Surrogate-model predictions for known or invented materials (not calculations).

When the cubic CuI(110)/TiO2(110) (P42/mnm) interface is calculated with ML-r2SCAN+rVV10, the interfacial dipole shift is -0.09 eV.

When BaLa2Fe3N9 in I-42d, No. 122 is calculated with ML-r2SCAN+U shifted to the HSE06 gap, the predicted absorption threshold measured from the band-gap energy is 0.140 eV.

When BaY2In6 in P6/mmm is calculated with ML-r2SCAN, the reflectance at 650 nm is 58.1 %.

When BaSc22C17 in P-1, No. 2 is calculated with ML-r2SCAN, the longitudinal elastic wave velocity (vl) is 7.46 km/s.

We ran ML-r2SCAN on ScCuGe in Pnma, No. 62 and found that its reflectance at 450 nm is 47.2 %.

We ran ML-r2SCAN on Ca2CoNi2 in Immm, No. 71 and found that its 700–1350 nm absorption cross section per volume of a sphere in water in the small-particle limit is 5.44 μm²/μm³.

We ran ML-r2SCAN on V5CrGa4Cu2Ir6 in Imm2, No. 44 and found that its reflectance at 650 nm is 57.0 %.

When AlSbSiO6 in P42nm is calculated with ML-r2SCAN, the Young's modulus is 394 GPa.